Learned estimates of DFT results for materials that may not exist (not simulated directly):

amorphous As27Ga11Ge8S31Se23 by an ML model of a learned potential → density 3.78 g/cm3
Cr4Cu5Re2O24 (P-1) by ML-r2SCAN → static dielectric constant 7.9
non-crystalline Si0.42B0.42Zr0.16O1.79 by ML-r2SCAN+rVV10 (remark: a learned potential made the glass) → Young's modulus of elasticity 50.4 GPa
CdHg2S3 (C2/m) by ML-r2SCAN+rVV10 → incompressibility 51.7 GPa
PdBaSi2 (P-4m2) by ML-r2SCAN+rVV10 → mean linear CTE at 300 K 12.9 ppm/°C
P21/m MoTe2(001) on I-42d AgAlS2(101) by ML-r2SCAN+rVV10 with HSE06 band edges (remark: this method failed a lab check) → electron injection barrier 1.83 eV
magnesium (Mg) (I41/amd), Ba as a dilute alloying solute by ML-r2SCAN → solution enthalpy referenced to the pure solute element 1.11 eV
CaAl4O7 (11-1)/tetragonal HfO2 (001) heterostructure by ML-r2SCAN+rVV10 with HSE06 band edges → valence band offset Ev(CaAl4O7) − Ev(HfO2) 0.73 eV
Ag (111)–BeO (11−20) interface by ML-r2SCAN+rVV10 with HSE06 band edges → electron injection barrier 4.98 eV
In3ZnLa6Li3S16 (R3c), temperature: 300 by ML-r2SCAN → mean κ_lat at 300 K with no phonon–isotope scattering (r2SCAN phonon BTE) 0.96 W/m·K
a-Al2O3 covered by OsSi by ML-r2SCAN (remark: a learned potential made the glass; this method failed a lab check) → eWF 4.22 eV
La8B2Te16Pd7Rh (Cm) by ML-r2SCAN → intrinsic resistivity at 300 K 155 micro-ohm cm
HfCo4B (Cmcm) by ML-r2SCAN → incompressibility 204 GPa
IrAgFe2CdCa6 (P-1) by ML-r2SCAN+rVV10 → ωp 2.04 eV
Pm-3m VTc(110) on Ia-3 Lu2O3(110) by ML-r2SCAN+rVV10 with HSE06 band edges (remark: this method failed a lab check) → electron injection barrier 1.63 eV
Zr(0001) on Al-ended LiAlO2(101) (γ-LiAlO2 structure) by ML-r2SCAN+rVV10 (remark: this method failed a lab check) → interfacial work of separation 2.42 J/m^2
Fe3Mg3Sn2 (P-1) by ML-r2SCAN → incompressibility 70 GPa
C7H9AuN4S2 (P-1), neutral N vacancy defect, N-rich by ML-r2SCAN → formation energy 1.65 eV
Ta2AlC (0001)/Cu2O (111) stack by ML-r2SCAN+rVV10 (remark: this method failed a lab check) → interfacial work of separation 4.40 J/m^2
InFe2CuSe4 (001) (I-42m), from the bulk band edges by ML-r2SCAN → valence band maximum below the vacuum level 5.68 eV
Ru2PtK6O12Cl2 (0001) (P-3m1), from the bulk band edges by ML-r2SCAN → valence band maximum below the vacuum level 5.16 eV
interface between ZrIr3 and AlGaN2 (000-1) by ML-r2SCAN with HSE06 band edges (remark: this method failed a lab check) → electron injection barrier 2.24 eV
TaCuO3 (Pnma) by ML-HSE06 → optical dielectric constant 6.00
CdS0.875Se0.125/Al0.6875Ga0.3125Sb on GaSb(001) by ML-HSE06 + SOC (remark: this method failed a lab check) → valence band offset Ev(CdS0.875Se0.125) − Ev(Al0.6875Ga0.3125Sb) -1.55 eV